Estimates, from a fitted model

# ML-estimated forbidden gap [eV]; ML-estimated modulus of compression [GPa]; ML-estimated hardness [GPa]
Rb2BeSnS4 = 3.11 24 1.57
Cl2Nd2O5Sr3 = 4.81 74 3.57
V0.98Nb0.02Zn2N3 = 2.14 150 9.9
Zr0.07Ti0.93S3 = 1.06 48 3.09
MnSn2O2(PO4)2 = 3.53 90 6.2
Ge3P4 = 1.15 52 6.5
Sr2HfSe2S2 = 1.64 62 2.54
BaAl0.99Sc0.01BO3F2 = 7.46 73 4.34
Be4Sb3 = 0.66 65 3.63
YV2GaO8 = 3.13 140 7.8
AsPSO2 = 3.53 14 1.93
Cu3PS3Te = 1.70 73 3.43
Lu0.92Pr0.08PO4 = 8.48 160 7.8
Sn0.2Ti0.8O2 = 3.13 210 9.1
MoON2 = 1.69 58 6.8
CeS2O8 (Pbca, #61) = 3.52 35 3.83
Ba1.9Ca0.1MnAg1.86Te2O2 = 1.12 52 2.24
CsNi2Br5 = 2.48 16 1.14
Ba0.2Cu0.8SF = 2.02 40 2.47
Ag3FeS3 = 0.98 49 1.15
Ir0.1Se2Ru0.9 = 0.79 150 10.1
Pr0.4Nd0.6AlO3 = 5.81 190 12.6
Zn2GeS4 = 3.12 53 3.51
AgCaClO = 3.47 58 1.44